# Predictions of a model fitted to DFT for known or invented materials

interface of β-Al0.5In0.25Ga1.25O3 with β-(AlxGa1−x)2O3 (x = 0.25) grown on β-Al0.5In0.25Ga1.25O3(010) by an ML model of a dielectric-dependent hybrid + SOC (remark: this method failed a lab check) → conduction-band offset (β-Al0.5Ga1.5O3 minus β-Al0.5In0.25Ga1.25O3) 0.23 eV
interface of LaxY1−xInO3 (x = 0.5) with SrxCa1−xZrO3 (x = 0.5) grown on PbSnO3(001) by an ML model of a dielectric-dependent hybrid + SOC (remark: this method failed a lab check) → conduction-band offset (Sr0.5Ca0.5ZrO3 minus La0.5Y0.5InO3) 0.50 eV